Surrogate-model predictions for materials that may not exist

1. orthorhombic Ti2VO4 (space group Fdd2): ML-r²SCAN estimated VBM–CBM gap 0.05 eV
2. monoclinic ZnB3O4(OH)3·H2O (space group P21): ML-r²SCAN effective mass of electrons 0.58 m0
3. rhombohedral Sr3B2S6 (space group R-3c): ML-r²SCAN (remark: without LO-TO splitting) highest Γ-point phonon frequency 831 cm^-1
4. Ca3La3Mn2RuO15 (space group C2/m): ML-r²SCAN (remark: without LO-TO splitting) highest Γ-point phonon frequency 729 cm^-1
5. a-HfAlNbOx (Hf:Al:Nb = 58:30:12): ML-r²SCAN (remark: a learned potential made the glass) static dielectric constant ε0 16.8
6. orthorhombic Ag8PbMg16CdGa6S32 (space group P222): ML-HSE06 estimated VBM–CBM gap 1.58 eV
7. a-ZrTaOx (Zr:Ta = 66:34): ML-r2SCAN+rVV10 (remark: a learned potential made the glass) formation energy -3.44 eV/atom
8. rock-salt MgO(100)/orthorhombic GeS(100) interface, lattice match 2: ML-r2SCAN+rVV10 with HSE06 band edges valence band offset of MgO with respect to GeS -1.45 eV
9. Sr14Sc5Ge3O18 (space group P3121): ML-r²SCAN plasma energy ħω_p 1.27 eV
10. Ba(110) on BN(0001) (layered boron nitride structure): ML-r2SCAN+rVV10 (remark: this method failed a lab check) ideal work of separation (W_sep) 0.33 J/m^2
11. trigonal HfTi3B2N2 (space group P3m1): ML-r²SCAN ΔHf -1.37 eV/atom
12. monoclinic As2H7(101) surface (space group P21/m): ML-r2SCAN+rVV10 valence band maximum below the vacuum level 6.47 eV
13. hexagonal MgTe(10-10)/orthorhombic SrSnO3(010) interface: ML-r2SCAN+rVV10 (remark: this method failed a lab check) separation work 1.28 J/m^2
14. tetragonal AlCu2Be9(112) surface (space group P-4m2): ML-r²SCAN work function 4.77 eV
15. CaAu5 deposited on CdS(0001): ML-r2SCAN with HSE06 band edges (remark: this method failed a lab check) Schottky barrier Φn -0.05 eV
16. hexagonal MoHg7P12As (space group P63): ML-HSE06 estimated VBM–CBM gap 0.07 eV
17. amorphous C45Ti35Ge20 oxide: ML-r²SCAN (remark: a learned potential made the glass) static dielectric constant ε0 9.3
18. tetragonal Hf2Ni2AlBi (space group I-42d): ML-r²SCAN (remark: without LO-TO splitting) highest Γ-point phonon frequency 321 cm^-1
19. orthorhombic NiGe(101)/cubic ZrIr3(100) interface: ML-r2SCAN+rVV10 (remark: this method failed a lab check) separation work 4.36 J/m^2
20. Sc5Sn3 on Ge(111): ML-r²SCAN interface energy E_int -0.31 J/m^2
21. monoclinic La6As2PS3 (space group C2/m): ML-r2SCAN+rVV10 plasma energy ħω_p 3.88 eV
22. HfZrPt2Sn2 (space group Pm): ML-r²SCAN isotropic average of the lattice thermal conductivity tensor at 300 K without isotopic disorder (phonon Boltzmann equation, r2SCAN meta-GGA) 12.0 W/mK
23. orthorhombic ZrSnO4 (space group Pmmm), O vacancy: ML-HSE06 (remark: further charges may be stable) (0/1+) thermodynamic transition level above the valence band edge 2.70 eV
24. a-HfO2–BiPt interface: ML-r²SCAN (remark: a learned potential made the glass; this method failed a lab check) effective work function (EWF) 4.34 eV